Surrogate-model predictions

crystal & symmetry & case & theory & remark & result \\
\hline
4H-SiC & - & Ga_C-P_Si pair & estimated HSE06 & shallow levels aren't counted & +1/0 level, VBM-referenced 0.72 eV \\
β-Si3N4 & - & Si at a site normally held by N as a nearest neighbour of Lu on the Si sublattice & surrogate HSE06 & shallow levels aren't counted & thermodynamic 0/-2 level above the valence band 3.94 eV \\
HfZrO4 & Pc & C on Zr's site next to interstitial Be, an ordered alloy & estimated HSE06 & shallow levels aren't counted & transition level above valence band (+2/0) 3.71 eV \\
m-HfO2 & - & extra, interstitial hydrogen atom paired with a lithium interstitial & surrogate HSE06 & shallow levels aren't counted & ε(0/-2) referenced to the valence band edge 5.69 eV \\
fluorite CaF2 & - & complex of Ge replacing a Ca atom and a P_Ca substitution & ML-HSE06 & shallow levels aren't counted & ε(-3/-5) above the valence band maximum 8.48 eV \\
cubic Sc2O3 & Ia-3 & F_O-P_Sc complex & ML-HSE06 & shallow levels aren't counted & transition level for -1/-3 relative to the VBM 4.91 eV \\
zinc-blende GaAs & F-43m & complex of one Ta atom in place of a host Ga atom and F at an interstitial site at nearest-neighbour separation & surrogate HSE06 & shallow levels aren't counted & transition level above valence band (+1/0) 0.91 eV \\
low quartz (SiO2) & - & Cu at an interstitial site paired with an empty O lattice site at nearest-neighbour distance & ML-estimated HSE06 & shallow levels aren't counted & (+3/+1) level measured from the valence band maximum 1.3 eV \\
rutile SnO2 & - & Se on O's site next to interstitial Cu & ML-predicted HSE06 & shallow levels aren't counted & ε(+5/+4) − E_V 0.09 eV \\
α-Al2O3 & R-3c & In_Al-Mg_Al pair & estimated HSE06 & shallow levels aren't counted & +1/0 level relative to the VBM 0.3 eV \\
silicon & - & Al_Si substitution paired with Au on the Si site & estimated HSE06 & shallow levels aren't counted & energy of the -1/-2 transition above the valence band top 1.09 eV \\
β-Ga2O3 & - & nearest-neighbour configuration of C occupying one O site and a single Mo atom replacing Ga & estimated HSE06 & shallow levels aren't counted & transition level above valence band (+7/+6) 0.72 eV \\